A machine-learned model estimated all of the following values to approximate the stated functional; they are not calculations or measurements. Some random noise has been added.

Entry for the N2GaV complex in germanium: ML-HSE06 total binding energy (fully separated minus clustered, neutral charge states throughout) = about 3.71 eV.
Using ML-HSE06, we find that the defect-defect binding energy for a complex of a single N atom replacing O and interstitial Pd at nearest-neighbour separation in monoclinic HfO2 (remark: all defects neutral) is about 4.11 eV.
Applied to the Al_i defect at the buried interface of amorphous Ti0.8Zr0.2O2-covered Ge(001) (remark: an idealized interface; a learned potential made the glass), ML-r2SCAN gives the solute segregation energy (energy with the dopant at its preferred interface site less that with it in the semiconductor) as -5.87 eV.
The short answer is that the ML-r2SCAN best-site segregation energy for an extra Cu atom between lattice sites at an interface site in the amorphous Y0.8Al0.2O1.5/Si(001) stack (remark: an idealized interface; a learned potential made the glass) is -0.6 eV.
The ML-HSE06 value of the neutral binding energy (referenced to the two isolated neutral defects, positive if pairing is favoured) for the vanadium interstitial as a nearest neighbour of the Si monovacancy in SiGe (F-43m) is about 2.9 eV.
[ML-HSE06] The pairwise binding energy for interstitial Ag directly beside the Zr_Si substitutional defect in SiGe, ordered as zinc blende (the real alloy is random) (remark: all defects neutral) is 2.5 eV.
At the ML-HSE06 level, the neutral-pair binding energy for a single H adatom with a single Pd adatom as its nearest neighbour in monolayer WS2 is 2.0 eV.
With ML-r2SCAN+rVV10, the work of separation for the Na(110)/polar orthorhombic hafnia-type ZrO2(210) interface after the addition of Cl impurities at 1.0e15 cm⁻² (remark: this method failed a lab check: a work of adhesion's change between two substrates) is 1.1 J/m².
Property: relaxed work of adhesion; system: wurtzite-type ZnO(10-10) covered first with 4.0 atoms/nm² of H and then with Ir(111) (remark: this method failed a lab check: a work of adhesion's change between two substrates); ML-r2SCAN+rVV10 value: 1.9 J/m².
In ML-HSE06, the binding energy (energy released when two neutral defects form a neutral pair) associated with Ni substituting for Si and H at an interstitial site on neighbouring sites in SiGe (F-43m) is 2.11 eV.
The work of adhesion (energy per area to part the interface into relaxed surfaces, leaving the impurity where the energy is lower) obtained with ML-r2SCAN for an overlayer of Rh(111) on CoSi(001) (FeSi structure) with 6.3e14 atoms/cm² of P at the buried interface (remark: not checked against measurements) is 2.0 J/m2.
The ML-HSE06 functional places the capture energy (drop in energy on adding one neutral interstitial to the neutral cluster) for the Cr_i defect trapped by the ZnV complex in Ge at 2.7 eV.
For reference, the ML-r2SCAN+rVV10 relaxed separation work for the Pd(001)/Pd-ended PdCoO2(0001) (delafossite structure) interface after the addition of Zr at 6.1 atoms per nm² (remark: this method has passed no lab check, and failed one on pairs that react) is 4.2 J/m2.
Within the ML-HSE06 approximation, the defect-pair binding energy for H at a site normally held by As in the first coordination shell of Fe at an interstitial site in zinc-blende GaAs (remark: all defects neutral) takes the value 2.7 eV.
Applied to Cr on the Si sublattice directly beside a single Fe atom replacing Si in Si (Fd-3m) (remark: all defects neutral), ML-HSE06 gives the binding energy as 1.7 eV.
